Neural-network predictions for real and hypothetical materials (not calculations):

[ML-r2SCAN] Ga2Bi4O9 (space group C2): CBM effective mass = 0.78 m0
[ML-r2SCAN] (101̄2)-oriented gallium mononitride surface (space group #194): VBM depth below vacuum = 5.48 eV
[ML-HSE06] AgMgO₄P (space group #82), N(O) defect (remark: further charges may be stable): (0/-) CTL above the VBM = 2.26 eV
[ML-r2SCAN+rVV10 with HSE06 band edges] AgAl₂CuTe₄ (space group #82), N(Al) defect, in the growth limit that most favours this defect (remark: further charges may be stable): midgap formation energy = 3.54 eV